Surrogate-model predictions

| Compound | Symmetry | Case | Method | Remark | Result |
|---|---|---|---|---|---|
| baddeleyite-type HfO2 | - | 1NN complex of the Na_Hf substitutional defect with Li at an interstitial site | ML-estimated HSE06 | - | binding energy (positive if they attract) (Fermi level at mid-gap) 1.47 eV |
| 4H-SiC | P63mc | N occupying one C site directly beside interstitial K | estimated HSE06 | shallow levels aren't counted | transition level above valence band (+2/0) 2.68 eV |
| wurtzite GaN | P63mc | hafnium substituting for gallium next to an indium atom occupying a gallium site | ML-predicted HSE06 | - | binding energy (positive if they attract) (Hf_Ga(+1) + In_Ga(0) → Hf_Ga–In_Ga(+1)) 0.02 eV |
| Ga2O3 | C2/m | interstitial Fe atoms with charge 0, β-phase | ML-predicted HSE06 | - | migration barrier 0.23 eV |
| Sc2O3 | - | Te(i) with charge 0, bixbyite | estimated r2SCAN | - | energy barrier for diffusion (excluding formation) 1.27 eV |
| wurtzite AlN | - | single N vacancy next to the Ga-on-N substitution | ML-HSE06 | - | Fermi-level-dependent binding energy at mid-gap 1.22 eV |
| diamond cubic Si | Fd-3m | substitutional Pd on the Si site and Bi at a site normally held by Si on neighbouring sites | surrogate HSE06 | shallow levels aren't counted | location of ε(0/-1) above the valence band edge 0.88 eV |
| hexagonal La2O3 | - | nearest-neighbor pair of Zr substituting for La and W replacing a La atom | ML-predicted HSE06 | shallow levels aren't counted | transition level above valence band (+3/+2) 2.88 eV |
| C | Fd-3m | O replacing a C atom next to an extra, interstitial C atom | ML-estimated HSE06 | - | equilibrium binding energy at the valence band's top 3.48 eV |
| θ-Al2O3 | C2/m | substitutional boron on the aluminum sublattice paired with nitrogen in place of one oxygen atom | ML-HSE06 | shallow levels aren't counted | +1/0 level, VBM-referenced 1.78 eV |
| zinc-blende GaAs | - | nearest-neighbour pair of one Mn atom in place of a host Ga atom and Ti substituting for Ga | ML-HSE06 | - | complex binding energy, Mn_Ga(-1) + Ti_Ga(0) → Mn_Ga–Ti_Ga(-1) 0.19 eV |
| wurtzite ZnO | - | Hf at a Zn site next to a Zn_i interstitial | ML-predicted HSE06 | - | binding energy for Hf_Zn(+2) + Zn_i(+2) + 2 e⁻ → Hf_Zn–Zn_i(+2) -0.7 eV |
| Hf0.5Zr0.5O2 in hafnia's polar orthorhombic form, with Hf and Zr in alternate (001) planes | - | La_Hf-V_Zr complex | ML-HSE06 | shallow levels aren't counted | +1/0 thermodynamic level (from VBM) 0.82 eV |
| InGaZnO4 | P2/m | tellurium at an oxygen site next to zinc substituting for indium, an ordered alloy | estimated HSE06 | shallow levels aren't counted | energy of the +5/+3 transition above the valence band top 0.27 eV |